Properties predicted by machine learning for materials that may not exist (not calculations)

Q: What does ML-r2SCAN give for orthorhombic Ba2Ag5Sn3 (Ibam)?
A: The predicted band gap is 0.00 eV.

Q: What does ML-r2SCAN+U and HSE06 give for SrMnVGaAs2O10 (C2)?
A: The electronic permittivity is 3.39.

Q: What does ML-PBEsol give for orthorhombic HfZr2CrIn2S6(001) surface (Cmcm)?
A: The surface energy is 0.27 J/m².

Q: What does ML-HSE06 with spin–orbit coupling give for Si0.25Ge0.75/Si0.75Ge0.25, strained to Si (001) (remark: this method failed a lab check)?
A: The electron barrier from the first layer into the second is -0.19 eV.

Q: What does ML-r2SCAN+rVV10 give for TiO2(100) [P4_2/mnm] with a trigonal BaMg2Sb2(0001) overlayer (remark: this method failed a lab check)?
A: The work of separation is 0.72 J/m².

Task: estimate the ML-HSE06 with spin–orbit coupling result for Ge0.875Sn0.125/In0.5625Ga0.4375P on Si0.1875Ge0.8125(001) (remark: this method failed a lab check).
Answer: hole barrier from the first layer into the second 1.22 eV

Q: What does ML-r2SCAN+rVV10 give for orthorhombic Sr3AsN (Imma)?
A: The formation energy is -1.15 eV per atom.

Task: estimate the ML-r2SCAN result for hexagonal NaBiNi2Te2 (P6_3/mmc).
Answer: bulk modulus 52 GPa

Q: What does ML-r2SCAN give for the (001) surface of LiAuGeSe4 (P42/mnm)?
A: The ionization energy is 5.79 eV.

Task: estimate the ML-r2SCAN result for V(O)⁰ in rhombohedral Al2SiO5 (R32) (under oxygen-rich conditions).
Answer: formation energy 6.33 eV

Q: What does ML-r2SCAN give for tetragonal Cu2BaSnTe4 (I-42m) (temperature: 300)?
A: The mean lattice thermal conductivity with one isotope of each element at 300 K by the Boltzmann equation in r2SCAN is 1.25 W/(m K).

Task: estimate the ML-r2SCAN result for tetragonal NdOs4B4 (P4_2/n).
Answer: phonon-limited resistivity at 300 K 168 μΩ cm

Task: estimate the ML-r2SCAN with hybrid band edges result for amorphous Tb0.9Zr0.1O1.55 on top of 4H-SiC (remark: a learned potential made the glass; this method failed a lab check; 4f levels left out).
Answer: electron barrier -0.16 eV

Q: What does ML-r2SCAN+rVV10 with HSE06 band edges give for a film of layered antiperovskite Na4OI2(001) on trigonal Te(10-10)?
A: The valence offset (film less substrate) is -1.00 eV.

Task: estimate the ML-r2SCAN+rVV10 result for monolayer MoSi2N4 on VTe2.
Answer: unrelaxed work of separation 0.29 J/m²

Task: estimate the ML-r2SCAN+rVV10 result for wurtzite-stannite Ag2ZnGeS4(120) surface.
Answer: ionization energy 5.77 eV

Task: estimate the ML-DD-RSH-CAM result for I(Te) in monoclinic TeO2 (C2/c) (remark: further charges may be stable).
Answer: transition level above valence band (+1/0) 2.86 eV

Q: What does ML-r2SCAN+rVV10 give for amorphous Sb33Ge3Se54S10 (remark: a learned potential made the glass)?
A: The formation energy is -0.17 eV/atom.

Q: What does ML-r2SCAN on a learned potential's paths give for interstitial gold diffusion in monoclinic Pd12Pt4Au7 (C2/m) (path: the easiest)?
A: The migration barrier is 0.51 eV.

Task: estimate the ML-r2SCAN result for cubic CsFe(CN)3 (Fm-3m) (at a temperature of 300 K).
Answer: isotopically pure lattice thermal conductivity 2.84 W/(m K)

Task: estimate the ML-r2SCAN with HSE06's shift result for glassy Ge62Te30Si8 (remark: a learned potential made the glass; this method failed a lab check).
Answer: predicted Tauc gap 0.42 eV

Q: What does ML-r2SCAN give for monoclinic Sc10N4O7 (C2/c)?
A: The predicted band gap is 0.00 eV.

Task: estimate the ML-HSE06 result for trigonal SnW3O8 (P3m1).
Answer: formation energy -1.84 eV per atom

Task: estimate the ML-r2SCAN+rVV10 result for Na(110) on SnO2(100) (rutile structure) (remark: this method failed a lab check).
Answer: work of separation 1.69 J/m²

Q: What does ML-HSE06 with spin–orbit coupling give for InAs0.375P0.625/In0.5Al0.125Ga0.375As0.6875P0.3125 on GaAs(001) (remark: this method failed a lab check)?
A: The electron barrier from the first layer into the second is 0.23 eV.

Q: What does ML-r2SCAN+rVV10 with HSE06 band edges give for hexagonal Pt2B(10-10) on a rock-salt MgO(100) substrate (remark: this method failed a lab check)?
A: The electron barrier is 3.62 eV.

Task: estimate the ML-r2SCAN result for hexagonal Mg2IrSn (P6_3/mmc).
Answer: predicted band gap 0.00 eV

Q: What does ML-r2SCAN give for orthorhombic LiBe4BN4 (Pmmn)?
A: The electronic permittivity by r2SCAN is 4.24.

Task: estimate the ML-r2SCAN result for monoclinic PoTe3O8 (C2/c).
Answer: hole mass 2.71 m_e

Q: What does ML-r2SCAN+rVV10 with HSE06 band edges give for a film of perovskite GdScO3(001) on cubic CdF2(110) (remark: 4f levels left out)?
A: The valence offset (film less substrate) is 3.11 eV.

Q: What does ML-HSE06 give for monoclinic YInMoO5(10-1) surface (Pm) (from the bulk band edges)?
A: The ionization energy is 5.41 eV.

Q: What does ML-r2SCAN give for Tb2MgRe6Ga9 (Fm-3m)?
A: The phonon-limited resistivity at 300 K is 110 μΩ cm.